# ML estimates

Calculations on CaHf3Zr2InIr2 (space group Amm2, no. 38) with ML-r2SCAN yield an Im ε_inter at ħω = 5 eV of 10.2. Calculations on Nb2Ru5SnB2 (space group P4/mbm, no. 127) with ML-r2SCAN yield an Im ε_inter at ħω = 5 eV of 13.6. With ML-r2SCAN, we obtain for Ca2PtGe2 (space group C2/m, no. 12) an Im ε_inter at ħω = 5 eV of 6.64. With ML-r2SCAN, we obtain for Y2In5B (space group Pmmm, no. 47) an Im ε_inter at ħω = 5 eV of 6.90.